Surrogate-model predictions

Calculations on the interstitial Pd atom with charge 0 in hexagonal La2O3 with surrogate r2SCAN yield a diffusion barrier of 0.68 eV. Calculations on the W interstitial with charge +6 in InGaAs2 (ordered zinc-blende) with ML-predicted r2SCAN yield a diffusion barrier of 2.04 eV.